Approximate values from a learned model for real and hypothetical materials (not calculations).

Task: estimate the ML-r²SCAN result for a neutral Ba monovacancy (V$_{\mathrm{Ba}}$) in BaTiNb$_{2}$O$_{8}$ [P-3m1, No. 164] (at the Ba-rich extreme).
Answer: change of net moment 0.01 μB